CsCdAgCl₆ (C2, monoclinic) / ML-r²SCAN+U+rVV10 shifted to the HSE06 gap / direct absorption onset at α = 10 μm⁻¹ 2.0 eV
ZrTiVO₆ (C2, monoclinic) / ML-r²SCAN+U / valence band DOS mass 7 m0
Sc₂Co₃Ir (P6₃/mmc, hexagonal) / ML-r2SCAN / spin polarisation P(E_F) -37 %
Ce₂Te₇O₁₇F₂ (P2/c, monoclinic) / ML-r2SCAN / mass density 5.5 g/cc
SrAu7F4 (P21/m) / ML-r2SCAN / square root of the mean-square Fermi velocity 7.0 ×10⁵ m/s
Ba2ZnSbO5 (Cmc21) / ML-r²SCAN+rVV10 / minimum plasma frequency 0.1 eV
Ti16BiSe4N (C2/m) / ML-r2SCAN / spectral reflectance R(λ) at 633 nm 55 %
CuAu (110) [P4/mmm] with a HfW₂ (111) [Fd3̄m] overlayer, lattice match 2 / ML-r²SCAN+rVV10 / contact potential V_c 0.0 eV